Predictions of a model fitted to DFT for possibly hypothetical materials (not simulated directly)

Compound, Symmetry, Functional, Volume-specific absorption cross-section σ_abs/V of a small sphere in H₂O (700–1350 nm) [μm²/μm³]
Al1 Se3 Si2, I4/mmm, ML-r2SCAN+rVV10, 6.1